Please note that all values here are machine-learned estimates of the indicated method's results, not actual calculations or measurements. Some random noise has been added.

ML-HSE06 predicts the neutral-state binding energy for F substituting for Si adjacent to a single Li interstitial in Si (Fd-3m) to be 1.65 eV.
Result for the vacancy-dopant cluster GaV in Ge (Fd-3m) with the Cr_i defect attached (remark: all defects neutral), ML-HSE06 level, interstitial-to-cluster binding energy: 3.03 eV.
The ML-HSE06 number for the total binding energy (energy released on assembling the neutral cluster from isolated neutral defects) of the STe2V complex in silicon is 8.6 eV.
The short answer is that the ML-HSE06 defect binding energy (pair and separate parts all uncharged, positive means bound) for one N atom in place of a host Si atom adjacent to Hf on the Si sublattice in silicon is 1.79 eV.
The table lists the ML-HSE06 binding energy (cost of moving the two defects far apart, all species neutral) for the nearest-neighbour pair of one Sb atom in place of a host Ge atom and interstitial Ag in Ge (Fd-3m) as 0.2 eV.
Within the ML-HSE06 approximation, the pair binding energy (energy of the isolated neutral defects minus that of the neutral pair) for the 1NN complex of Zn on the Si sublattice with one Pd atom in an interstitial position in SiGe, ordered as zinc blende (the real alloy is random) takes the value about 1.78 eV.
In ML-HSE06, the binding energy of the added interstitial associated with the complex formed when one Zn atom in an interstitial position joins the Sn4V complex in germanium (remark: all defects neutral) is about 2.94 eV.
If you need the total cluster binding energy for a dopant-vacancy complex of composition CAl3V in Ge (Fd-3m) (remark: all defects neutral), ML-HSE06 gives about 1.32 eV.
The vacancy-dopant cluster binding energy (amount by which the neutral cluster lies below all its isolated neutral parts) for a complex of one vacancy and three As on adjoining lattice sites in Ge, according to ML-HSE06, is about 4.8 eV.
Here the binding energy (drop in energy from two distant neutral defects to one neutral pair) for a complex of a single Hf interstitial and the F interstitial at nearest-neighbour separation in germanium is given by ML-HSE06 as 1.9 eV.
Note that the ML-HSE06 interstitial-to-cluster binding energy for a monovacancy with two Bi substituted in its first shell in Si after capturing interstitial Al (remark: all defects neutral) is about 4.1 eV.
The ML-HSE06 result for the pair stabilization energy (energy saved by combining two neutral defects into a neutral complex) of SiGe with the Ag_i defect sitting right next to a single Cr atom replacing Si is 2.6 eV.
Note that the ML-HSE06 binding energy (energy released when two neutral defects form a neutral pair) for a pair of adjacent defects in SiGe comprising Li substituting for Si and the As-on-Si substitution is about 2.08 eV.
In the case of a defect pair in Si with an interstitial Zr atom next to Cu on a host lattice site, the pair dissociation energy (energy needed to split the neutral pair into isolated neutral defects) from ML-HSE06 is 2.2 eV.
The ML-HSE06 prediction for the interstitial trapping energy of the defect in Ge (Fd-3m) made by adding an interstitial O atom to a vacancy whose nearest neighbours include one S (remark: all defects neutral) is 1.8 eV.
The pair binding strength (energy by which the neutral pair lies below its separate neutral constituents) obtained with ML-HSE06 for Nb on the Ge sublattice directly beside one F atom in an interstitial position in SiGe is 2.24 eV.
In the ML-HSE06 description of Ge (Fd-3m) with a single Al interstitial sitting right next to Co occupying one Ge site, the neutral-state binding energy is 2.3 eV.
